Estimates, from a fitted model

Columns: ML-estimated conductivity effective mass of electrons [m₀]; ML-estimated volume per atom [Å³]
BeSiAs2: 0.38 18.75
NaBi(WS4)2: 1.0 23.1
KSmSe2: 0.55 29.9
FeGaZn2O5: 6.9 10.82
Cd0.95Mn0.2In1.7Sn0.15O4: 0.23 13.29
Pb0.85Sn0.15S: 0.13 25.9
Eu0.01TePb0.99: 0.055 33.3
bismuth selenochloride: 0.38 27.4
La0.8Nd0.2N0.94: 0.37 18.24
Zn0.85Mn0.15Se: 0.20 23.1
ZnGe2S5: 0.78 23.1
HgCr2S0.03Se3.97 (space group Fd-3m): 0.15 22.1
Cd1.0925Co0.0575Fe1.7Sn0.15O4: 8 11.89
Ca2LaNbO6: 1.5 13.70
Cu1.45B0.22In0.88Sn0.45O4: 1.2 11.54
KTb2H4Br3: 0.8 20.5
Cd0.92Ca0.23In1.7Sn0.15O4: 0.23 13.11
SrSnSiS5 (space group C2/c): 0.58 23.8
C6Br6 (space group P2_1/c): 0.78 21.2
mercury(II) nitride: 0.18 18.41
CsSc5O8 (space group Pbca): 2.0 13.64